# Predictions of a model fitted to DFT for known or invented materials (not simulated directly)

amorphous Y₂O₃-HfO₂-ZrO₂ (33.6 mol% HfO₂ and 13.7 mol% ZrO₂, balance Y₂O₃) by ML-DFT (r2SCAN) (remark: a learned potential made the glass) → low-frequency dielectric constant 19.5
GaSb(110) (F4̄3m)/Ba₂SnO₄(001) (I4/mmm) junction by ML-r2SCAN+rVV10 with HSE06 band edges → Ev(GaSb) - Ev(Ba₂SnO₄) 2.67 eV